Output of a DFT surrogate for known or invented materials:

| compound | space group | functional | result |
|---|---|---|---|
| YIrZn$_4$ | P6/mmm | ML-r2SCAN | average interband ε₂ between 800 and 2500 nm 38.4 |
| KRbSeCl$_4$ | P$\bar{3}$ | ML-r2SCAN + spin-orbit coupling | r2SCAN E$_g$ w/ SOC 2.90 eV |